Properties predicted by machine learning for possibly hypothetical materials (not first-principles results).

AlGa7Si8Bi8O40 (#61)
functional: ML-r²SCAN shifted to the HSE06 gap+SOC
onset of direct absorption at 10 per μm: 4.91 eV